Surrogate-model predictions

formula & functional & remark & W$_{sep}$ [J/m^2] \\
\hline
cubic cesium lead fluoride (110) covered by orthorhombic Ti$_9$Se$_2$(010) & surrogate r2SCAN+rVV10 & this method failed a lab check: work of separation & 1.03 \\
cubic TaIr$_3$(111) covered by rhombohedral nickel subsulfide (10$\bar{1}$1) & surrogate r2SCAN+rVV10 & - & 2.68 \\
cubic Co$_2$MnGa(100) covered by cubic TmMg(110) & surrogate r2SCAN+rVV10 & - & 3.68 \\
tetragonal titanium diantimonide (110) covered by cubic iridium(100) & surrogate r2SCAN+rVV10 & - & 4.16 \\
orthorhombic TaNi$_3$(100) covered by cubic HoTl(110) & surrogate r2SCAN+rVV10 & - & 3.26 \\
aluminum(111) bonded to C-terminated Ti$_3$AlC(111) & surrogate r2SCAN+rVV10 & this method has passed no lab check, and failed one on pairs that react & 3.11 \\
orthorhombic zinc monoantimonide (001) covered by fcc palladium(111) & surrogate r2SCAN+rVV10 & this method failed a lab check: work of separation & 2.6 \\
cubic TiIr$_3$(111) covered by titanium disilicide (010) [Fddd] & surrogate r2SCAN+rVV10 & - & 4.57 \\
nickel monoaluminide (110) bonded to tungsten disilicide (101) & surrogate r2SCAN+rVV10 & this method has passed no lab check, and failed one on pairs that react & 3.52 \\
platinum(111) bonded to YB-terminated yttrium diboride (11$\bar{2}$1) & surrogate r2SCAN+rVV10 & this method has passed no lab check, and failed one on pairs that react & 4.55 \\
Pm-3m TbHg(100) on Fm-3m NaH(100) & surrogate r2SCAN+rVV10 & this method failed a lab check: work of separation & 0.84 \\
I4/mcm V5Si3(110) on Im-3m Ta(111) & surrogate r2SCAN+rVV10 & - & 4.78 \\
cubic lead selenide (100) covered by C15 MgCu$_2$(100) & surrogate r2SCAN+rVV10 & this method failed a lab check: work of separation & 1.19 \\
cubic rubidium hexachloroplatinate (111) covered by face-centered cubic silver(100) & surrogate r2SCAN+rVV10 & this method failed a lab check: work of separation & 0.63 \\
tetragonal barium titanate (100) covered by hexagonal NbAu$_2$(11$\bar{2}$0) & surrogate r2SCAN+rVV10 & this method failed a lab check: work of separation & 1.97 \\
tetragonal Mo$_5$Ge$_3$(110) covered by orthorhombic divanadium carbide (010) & surrogate r2SCAN+rVV10 & - & 4.87 \\